Estimates, from a fitted model

Columns: ML-estimated a lattice parameter [Å]; ML-estimated enthalpy of formation [eV/at.]; ML-estimated thermal conductivity [W/(m K)]
Y5GeSb2 (P63/mcm, No. 193), 9.16 -1.07 1.66
P4332 CoSi1.9898Ga0.0102, 5.495 -0.33 53
Fm-3m Ce2AsPd, 7.00 -1.18 2.23
P4/nmm SrAsSe2F, 4.497 -1.74 1.10
NaNb2FePO11 (P6122, No. 178), 7.51 -2.40 2.10
Fm-3m Cs2MgO2F, 5.991 -2.31 0.95
OsSb2Zr6 (P-62m, No. 189), 7.67 -0.71 11.3
Fd-3m Na0.3Cu0.7In5S8, 11.18 -0.73 1.75
Pb0.43Sn0.57Se0.7Te0.3 (Fm-3m, No. 225), 5.421 -0.41 1.09
Li13Ta4Br3N10 (Fm-3m, No. 225), 6.96 -1.14 2.26
DyRu3N (Pm-3m, No. 221), 3.998 -0.48 18.6
Cs2KZnF6 (I4/mmm, No. 139), 7.44 -2.70 1.05
Fm-3m Al0.9Zn0.1, 8.14 -0.04 106
Ca14ZnAs11 (I41/acd, No. 142), 11.64 -1.24 1.57
Ba3Eu2Cl2O5 (I4/mmm, No. 139), 4.188 -3.19 2.29
La2Hf5N3 (R-3m, No. 166), 3.750 -1.23 16.3
Na2Sm2Ti3S10 (I4/mmm, No. 139), 6.196 -1.72 0.88
P4/mbm SrY2PdO5, 6.73 -3.04 2.50
YbPdRh (P-62m, No. 189), 6.252 -0.71 18.5
Cs6Se4Ni (P63mc, No. 186), 11.50 -1.12 0.53
I-43d Bi4Ge1.2Si1.8O12, 10.57 -1.97 2.15
Ru0.43Pt0.57 (P63/mmc, No. 194), 3.460 0.00 60
Ba2ScCoAsO3 (P4/nmm, No. 129), 4.136 -2.52 2.54
R-3 LuBr3, 6.98 -2.12 1.55
Sr0.6Y0.4F2.3 (Fm-3m, No. 225), 6.69 -4.36 3.03
P63/m Yb(HO)3, 6.80 -2.06 3.59
TiZn2Ge (Fm-3m, No. 225), 4.836 -0.37 35.5
AlTe (P63/mmc, No. 194), 4.094 -0.53 12.3
P-421m YAgSe2, 6.93 -1.37 1.04
P4/mbm Ho0.95Tb0.05B4, 7.58 -0.58 37.8
Al5Si3As (P63/mmc, No. 194), 7.40 -0.14 7.1
CaH4N2 (I41/amd, No. 141), 5.289 -0.58 6.5